monoclinic Y2Mn4O11 (space group C2/c, #15), (100) slab, from the bulk band edges by ML-HSE06 → E_vac − E_VBM 5.88 eV
La0.5Y0.5InO3/BaZr0.75Sn0.25O3 grown on Sr0.5Pb0.5SnO3(001) by an ML model of a dielectric-dependent hybrid + spin-orbit coupling (remark: this method failed a lab check) → conduction band offset of BaZr0.75Sn0.25O3 with respect to La0.5Y0.5InO3 0.40 eV
β-Al0.5In0.25Ga1.25O3/β-Al1.25In0.5Ga0.25O3 grown on β-Al1.25In0.25Ga0.5O3(001) by an ML model of a dielectric-dependent hybrid + spin-orbit coupling (remark: this method failed a lab check) → conduction band offset of β-Al1.25In0.5Ga0.25O3 with respect to β-Al0.5In0.25Ga1.25O3 0.23 eV
cubic GeIr (space group Pm-3m, #221), Ir and Ge on each other's sites, charge: 0 by ML-r2SCAN → total energy change on exchanging the positions of two nearby atoms 1.44 eV
triclinic K14Zn4Te3O17 (space group P-1, #2) by ML-r2SCAN → static k value 9.0
Bi2CrSbS6 (space group Pmn21), (120) surface by ML-r2SCAN+rVV10 → surface energy σ 0.49 J m-2
cubic K3OI (space group Pm-3m, #221), substitutional barium impurity at the potassium site (Ba_K) by ML-r2SCAN+rVV10 with HSE06 band edges (remark: further charges may be stable) → donor level (+1/0) above E_v 2.18 eV
Ag4B4SeS7 (space group R-3) by ML-r2SCAN and r2SCAN+rVV10 → static k value 8.1